ML-r2SCAN+U+rVV10 predicts that Rb3Cd2Cl8 (space group C2/m) has a predicted band gap of 0.00 eV.